# Predictions of a model fitted to DFT for materials that may not exist

ML-DFT-HSE06 predicts that Cs₃AgF₆ [I4/mmm, No. 139] has an estimated electronic band gap of 2.3 eV. ML-r2SCAN+rVV10 gives Ca₂MoSnN₄ [R3̄m, No. 166] an incompressibility of 165 GPa.